Estimates, from a fitted model

# ML-estimated band-gap energy [eV]
ZnCu1.95Si0.64Ge0.333As0.037Se4 is 1.8
As1.01Sb0.99S3 is 1.9
K2Zn3Se0.24S3.76 is 3.5
Zr2Rb3P5O18 is 5.9
Ag9GdTe6 is 0.54
Cs2Ta2CdSe11 is 1.6
nickel iron oxide (Ni0.93Fe0.07O) (Fm-3m) is 3.7
Li2S2 (lithium disulfide) is 2.2